SrWO4(001) (I4_1/a)/Si2N2O(100) (Cmc2_1); ML-r2SCAN+rVV10 (remark: this method failed a lab check); work of separation 2.34 J/m^2
La2Zr2O7(110) (Fd-3m)/Nb2GaC(0001) (P6_3/mmc); ML-r2SCAN+rVV10 (remark: this method failed a lab check); work of separation 1.64 J/m^2
Ba2CaWO6(110) (I4/m)/TiN(100) (Fm-3m); ML-r2SCAN+rVV10 (remark: this method failed a lab check); work of separation 1.68 J/m^2
Fm-3m HoS(100) on P4/nmm PbClF(001); ML-r2SCAN+rVV10 (remark: this method failed a lab check); work of separation 0.70 J/m^2
SrPd5(10-10) (P6/mmm)/Ba2HfS4(001) (I4/mmm); ML-r2SCAN+rVV10 (remark: this method failed a lab check); work of separation 1.54 J/m^2
ScPt(111) (Pm-3m)/TlBiTe2(0001) (R-3m); ML-r2SCAN+rVV10 (remark: this method failed a lab check); work of separation 1.39 J/m^2
Ag2F(10-10) (P-3m1)/BaTe2(112) (I4/mcm); ML-r2SCAN+rVV10 (remark: this method failed a lab check); work of separation 1.28 J/m^2
Pm-3m NbIr3(111) on Fd-3m C(111); ML-r2SCAN+rVV10 (remark: this method failed a lab check); work of separation 6.15 J/m^2
PrN(100) (Fm-3m)/Bi2S3O10(100) (C2/c); ML-r2SCAN+rVV10 (remark: this method failed a lab check); work of separation 0.87 J/m^2
VN(100) (Fm-3m)/La2O2Te(103) (I4/mmm); ML-r2SCAN+rVV10 (remark: this method failed a lab check); work of separation 1.01 J/m^2
Ima2 Ba2In2O5(100) on Imm2 Cu2SnTe3(010); ML-r2SCAN+rVV10 (remark: this method failed a lab check); work of separation 1.46 J/m^2
F-43m ZrCoBi(110) on C2/m MgMoO4(110); ML-r2SCAN+rVV10 (remark: this method failed a lab check); work of separation 1.01 J/m^2
MgF2(100) (P4_2/mnm)/Y3NbO7(100) (C222_1), coincidence cell 2; ML-r2SCAN+rVV10 (remark: this method failed a lab check); work of separation 0.98 J/m^2
La2SiO5(010) (P2_1/c)/Ca3Ti2O7(100) (Cmc2_1); ML-r2SCAN+rVV10 (remark: this method failed a lab check); work of separation 1.05 J/m^2
Pm-3m NiAl(110) on F-43m CuCl(111)A; ML-r2SCAN+rVV10 (remark: this method failed a lab check); work of separation 1.11 J/m^2
Ba3V2O8(01-15) (R-3m)/SrAl4O7(001) (C2/c); ML-r2SCAN+rVV10 (remark: this method failed a lab check); work of separation 1.66 J/m^2
R-3m Sr2NBr(0001) on Fd-3m Si(111), fit 2; ML-r2SCAN+rVV10 (remark: this method failed a lab check); work of separation 0.78 J/m^2
Pd2B(101) (Pnnm)/RuSb2(101) (Pnnm); ML-r2SCAN+rVV10 (remark: this method failed a lab check); work of separation 2.42 J/m^2
GaN(100) (F-43m)/HgCdTe2(001) (P-4m2) [zincblende (100)]; ML-r2SCAN+rVV10 (remark: this method failed a lab check); work of separation 1.71 J/m^2
YAlO3(110) (Pnma)/BaSnO3(100) (Pm-3m), coincidence cell 3; ML-r2SCAN+rVV10 (remark: this method failed a lab check); work of separation 2.05 J/m^2
Cd(0001) (P6_3/mmc)/Os(10-11) (P6_3/mmc), coincidence cell 3; ML-r2SCAN+rVV10 (remark: this method failed a lab check); work of separation 2.89 J/m^2
BP(110) (F-43m)/Tl(0001) (P6_3/mmc); ML-r2SCAN+rVV10 (remark: this method failed a lab check); work of separation 1.09 J/m^2
Fm-3m AcH2(111) on P-4m2 InGaAs2(112) [zincblende (110)]; ML-r2SCAN+rVV10 (remark: this method failed a lab check); work of separation 1.46 J/m^2
Pa-3 MgTe2(110) on Fm-3m Rb2O(110); ML-r2SCAN+rVV10 (remark: this method failed a lab check); work of separation 1.00 J/m^2